Predictions of a model fitted to DFT for real and hypothetical materials

Calculations on Y$_{4}$Se$_{5}$S (C2/m, no. 12) with ML-r2SCAN+rVV10 yield a predicted VBM–CBM gap of 0.41 eV. With ML-r2SCAN+rVV10, we obtain for amorphous Ge$_{0.42}$Zn$_{0.32}$Al$_{0.17}$In$_{0.09}$O$_{1.55}$ (remark: a learned potential made the glass) a Young's modulus of elasticity of 89 GPa. Calculations on Sr$_{5}$As$_{2}$S$_{2}$ (Pmc2$_{1}$, no. 26) (temperature: 300) with ML-r2SCAN+rVV10 yield a directionally averaged lattice thermal conductivity κ$_{l}$ at 300 K for a monoisotopic composition (Peierls–Boltzmann equation, r2SCAN) of 1.35 W m⁻¹ K⁻¹. Calculations on the (010) surface of RbTaB$_{2}$O$_{6}$ (Pmn2$_{1}$, no. 31) with ML-DFT-r2SCAN yield a surface energy of 0.47 J/m². With ML-r2SCAN+rVV10 with HSE06 band edges, we obtain for single-layer arsenene contacted by Y(10$\bar{1}$0) (remark: this method failed a lab check) a barrier height Φ$_{Bn}$ of 1.28 eV. Calculations on P-4m2 Si3Ge(112) [diamond structure (110)] on R-3m RbErS2(10-11) with ML-r2SCAN+rVV10 with HSE06 band edges (remark: 4f levels left out) yield a valence-band edge of Si$_{3}$Ge above that of RbErS$_{2}$ of 1.96 eV. Calculations on amorphous Mo53S39Al8 oxide with ML-DFT-r2SCAN (remark: a learned potential made the glass) yield a dielectric constant κ (static) of 9.0. With ML-r2SCAN, quasi-harmonic to first order, we obtain for Ba$_{2}$NiAlN$_{3}$ (P$\bar{1}$, no. 2) an average linear CTE at 300 K (r2SCAN) of 10.8 ppm/°C. With ML-DFT-r2SCAN, we obtain for Ca$_{10}$Mg$_{5}$Zn$_{4}$Pd$_{15}$Au$_{6}$ (Cm, no. 8) a plasma energy of 3.68 eV. With ML-r2SCAN+U, we obtain for a neutral O vacancy in PaVO4 (Cmmm) (O-rich) an E$_{f}$ of 6.03 eV. With ML-DFT-r2SCAN, we obtain for the (001) surface of Zn$_{3}$Be$_{2}$O$_{5}$ (P2$_{1}$, no. 4) a surface energy of 1.13 J/m². Calculations on Rh(111) deposited on MgO(110) with ML-r2SCAN+rVV10 with HSE06 band edges yield a barrier height Φ$_{Bn}$ of 3.37 eV. With ML-DD-RSH-CAM, we obtain for substitutional Ce on the Cd site in Cu$_{2}$CdSiTe$_{4}$ (I$\bar{4}$2m, no. 121) (remark: further charges may be stable) a transition level ε(+/0) measured from the VBM of 1.27 eV. With ML-HSE06 + SOC, we obtain for the In$_{0.75}$Ga$_{0.25}$As$_{0.8125}$Sb$_{0.1875}$/Zn$_{0.5}$Cd$_{0.5}$Se$_{0.6875}$Te$_{0.3125}$ heterojunction (substrate: GaSb(001)) (remark: this method failed a lab check) a conduction-band edge of Zn$_{0.5}$Cd$_{0.5}$Se$_{0.6875}$Te$_{0.3125}$ above that of In$_{0.75}$Ga$_{0.25}$As$_{0.8125}$Sb$_{0.1875}$ of 0.61 eV. Calculations on Sr$_{2}$LuTaO$_{6}$ (Pmm2, no. 25) with ML-DFT-r2SCAN yield a m$_{h}$* of 2.81 m_e. With ML-r2SCAN and r2SCAN+rVV10, we obtain for PdIn$_{2}$Se$_{4}$ (I4/m, no. 87) a static dielectric constant κ of 11.9. Calculations on BiPO$_{4}$(0001)/SnSb$_{2}$Te$_{4}$(0001) with ML-r2SCAN+rVV10 with HSE06 band edges yield a valence-band edge of BiPO$_{4}$ above that of SnSb$_{2}$Te$_{4}$ of -2.80 eV. With ML-DFT-r2SCAN, we obtain for the (100) surface of Hf$_{3}$CO (C2/c, no. 15) a WF of 4.19 eV. With ML-DFT-HSE06, we obtain for ScSbSe (P2$_{1}$3, no. 198) a predicted VBM–CBM gap of 0.99 eV. With ML-r2SCAN with HSE06 band edges, we obtain for S vacancy in AgAlS2 (P-4m2) (remark: further charges may be stable) a transition level ε(0/−) measured from the VBM of 2.08 eV. With ML-r2SCAN+rVV10, we obtain for a film of K$_{2}$Te(111) on GdScO$_{3}$(110) (remark: this method failed a lab check) an ideal work of separation of 0.72 J/m². With ML-r2SCAN with HSE06's shift, we obtain for amorphous Sb$_{19}$Se$_{47}$Ta$_{16}$Te$_{18}$ (remark: a learned potential made the glass; this method failed a lab check) a predicted Tauc bandgap E$_{g}$ of 1.25 eV. Calculations on β-AlIn0.25Ga0.75O3/β-Al0.5In0.25Ga1.25O3 on β-Ga2O3(010) with an ML model of a dielectric-dependent hybrid + SOC (remark: this method failed a lab check) yield a valence-band edge of β-AlIn$_{0.25}$Ga$_{0.75}$O$_{3}$ above that of β-Al$_{0.5}$In$_{0.25}$Ga$_{1.25}$O$_{3}$ of -0.18 eV. Calculations on single-layer GaSe contacted by Au(110) with ML-r2SCAN+rVV10 yield an unrelaxed work of adhesion of 0.59 J/m². Calculations on interstitial O in Ca$_{8}$SbAs$_{3}$O$_{2}$ (P1, no. 1) (in the growth that favours it most) with ML-r2SCAN+rVV10 with HSE06 band edges (remark: further charges may be stable) yield a defect formation enthalpy with the Fermi energy at midgap of 1.43 eV. With ML-DFT-r2SCAN, we obtain for the (31-40) surface of Tb(OH)3 (P63/m) (from the bulk band edges) (remark: 4f levels left out) a VBM depth below vacuum of 5.80 eV. With an ML model of a dielectric-dependent hybrid + SOC, we obtain for β-Al0.5In0.5GaO3/β-Al1.25In0.5Ga0.25O3 on β-Lu2O3(−201) (remark: this method failed a lab check) a valence-band edge of β-Al$_{0.5}$In$_{0.5}$GaO$_{3}$ above that of β-Al$_{1.25}$In$_{0.5}$Ga$_{0.25}$O$_{3}$ of 0.36 eV. Calculations on InGaN$_{2}$(110) [wurtzite (10-10)]/hexagonal BN(0001), coincidence cell 2 with ML-r2SCAN+rVV10 with HSE06 band edges yield a valence-band edge of InGaN$_{2}$ above that of BN of 0.75 eV. With ML-HSE06 + SOC, we obtain for the GaAs$_{1-x}$Sb$_{x}$ (x = 0.3125)/Al$_{0.5625}$Ga$_{0.4375}$As$_{0.4375}$P$_{0.5625}$ heterojunction (substrate: GaAs(110)) (remark: this method failed a lab check) a valence-band edge of GaAs$_{0.6875}$Sb$_{0.3125}$ above that of Al$_{0.5625}$Ga$_{0.4375}$As$_{0.4375}$P$_{0.5625}$ of 1.01 eV. With ML-DFT-r2SCAN, we obtain for amorphous Si$_{0.38}$Ti$_{0.38}$Y$_{0.24}$O$_{x}$N$_{y}$ (N/(N+O) = 0.4) (remark: a learned potential made the glass) a predicted E$_{gap}$ (incl. tail states) of 2.23 eV. With ML-DFT-r2SCAN, we obtain for a neutral missing Sr atom in Sr$_{19}$HfAs$_{3}$P$_{8}$N$_{3}$ (Cmme, no. 67) (Sr-rich) an E$_{f}$ of 3.18 eV. Calculations on substitutional Ti on the Sr site in SrGe$_{2}$O$_{5}$ (C2/c, no. 15) (in the growth that favours it most) with ML-r2SCAN with HSE06 band edges (remark: further charges may be stable) yield a defect formation enthalpy with the Fermi energy at midgap of 1.21 eV.